Estimates, from a fitted model

ML-estimated band gap [electronvolts]
MoPrAsO7, 3.33
CuAl0.09Ga0.91Te2, 1.35
P21/c MnCoPr2O6, 1.20
K3Bi0.38Sn0.62P4, 1.13
Na4H2RuN5.76Cl0.24O13, 2.74
Cs0.9In0.8Sn0.1Se2, 2.30
AlYSiSe5, 2.29
MnRu2S6, 1.21
Cu0.15Cr0.85Cl3, 1.82
Rb0.1K1.9NbCuS4, 2.76
I-4c2 ZnSbAg, 0.45
Hf0.8Ti0.2S3, 1.68
AgDySe2, 1.76
MoS1.92Te0.08, 1.74
HgCoSCl, 1.94
Ag3InN0.5P1.5O8, 3.05